A fitted model's guesses for materials that may not exist (not simulated directly).

When glassy silicon calcium oxynitride (Ca/(Si+Ca) = 0.22, N/(N+O) = 0.06) is calculated with ML-r2SCAN+rVV10 (remark: a learned potential made the glass), the avg. CN of cations is 4.4. When glassy Ti<sub>0.52</sub>Si<sub>0.21</sub>W<sub>0.15</sub>Ge<sub>0.12</sub>O<sub>2.15</sub> is calculated with ML-r2SCAN+rVV10 (remark: a learned potential made the glass), the avg. CN of cations is 4.8. When glassy Ga<sub>0.91</sub>Y<sub>0.09</sub>O<sub>1.5</sub> is calculated with ML-r2SCAN+rVV10 (remark: a learned potential made the glass), the avg. CN of cations is 4.8. We ran ML-r2SCAN+rVV10 on glassy In<sub>0.73</sub>Si<sub>0.14</sub>Sn<sub>0.13</sub>O<sub>1.635</sub> (remark: a learned potential made the glass) and found that its avg. CN of cations is 5.5. We ran ML-r2SCAN+rVV10 on amorphous Hf40Al32Mg26Si2 oxide (remark: a learned potential made the glass) and found that its avg. CN of cations is 5.4. We ran ML-r2SCAN+rVV10 on glassy Zn<sub>0.47</sub>W<sub>0.3</sub>Ga<sub>0.17</sub>Si<sub>0.06</sub>O<sub>1.745</sub> (remark: a learned potential made the glass) and found that its avg. CN of cations is 4.5. We ran ML-r2SCAN+rVV10 on glassy hafnium yttrium oxynitride (Y/(Hf+Y) = 0.05, N/(N+O) = 0.06) (remark: a learned potential made the glass) and found that its avg. CN of cations is 6.4. When amorphous Si41La37Y22 oxide is calculated with ML-r2SCAN+rVV10 (remark: a learned potential made the glass), the avg. CN of cations is 5.8. When glassy Hf<sub>0.64</sub>Si<sub>0.18</sub>Sr<sub>0.18</sub>O<sub>1.82</sub> is calculated with ML-r2SCAN+rVV10 (remark: a learned potential made the glass), the avg. CN of cations is 6.0. When glassy Sn<sub>0.79</sub>Hf<sub>0.21</sub>O<sub>2</sub> is calculated with ML-r2SCAN+rVV10 (remark: a learned potential made the glass), the avg. CN of cations is 6.0. We ran ML-r2SCAN+rVV10 on glassy yttrium silicon oxynitride (Si/(Y+Si) = 0.47, N/(N+O) = 0.32) (remark: a learned potential made the glass) and found that its avg. CN of cations is 5.3. When a-Sn0.56In0.25Si0.11W0.08Ox is calculated with ML-r2SCAN+rVV10 (remark: a learned potential made the glass), the avg. CN of cations is 5.6. We ran ML-r2SCAN+rVV10 on amorphous Ge50Au34Si16 oxide (remark: a learned potential made the glass) and found that its avg. CN of cations is 4.4. We ran ML-r2SCAN+rVV10 on amorphous Pt82Ta18 oxynitride with 37% N (remark: a learned potential made the glass) and found that its avg. CN of cations is 5.0. We ran ML-r2SCAN+rVV10 on amorphous Si96Y4 oxynitride with 6% N (remark: a learned potential made the glass) and found that its avg. CN of cations is 4.0. We ran ML-r2SCAN+rVV10 on glassy lead magnesium oxynitride (Mg/(Pb+Mg) = 0.15, N/(N+O) = 0.15) (remark: a learned potential made the glass) and found that its avg. CN of cations is 4.3.